Surrogate-model predictions

Formula  Symmetry  System  Functional  Migration barrier [eV]
HfO2  Pca21, orthorhombic  oxygen-vacancy-assisted migration of oxygen-site nitrogen, polar orthorhombic, 1- charge state  surrogate DFT-HSE06  3.02